# Properties predicted by machine learning for real and hypothetical materials (not first-principles results)

[ML-r2SCAN with HSE06 band edges] disodium sulfide (Na₂S) (Fm3̄m), arsenic-on-sulfur substitution, defect formation energy minimized over growth conditions (remark: further charges may be stable): energy of formation for net charge +2 with the electron chemical potential at the VBM = 0.03 eV
[ML-r²SCAN] Ag2GaSn (Fm-3m): cohesive energy with SOC = 2.78 eV per atom
[ML-DD-RSH-CAM] Cd2TeSe (I-42d), In on Cd's site (remark: further charges may be stable): transition level ε(0/1-) measured down from the CBM = 0.01 eV
[ML-r²SCAN] V₂Fe₃B₂ (Cmmm): optical absorption per unit volume of a small spherical particle in water between 700 and 1350 nm = 4.40 μm²/μm³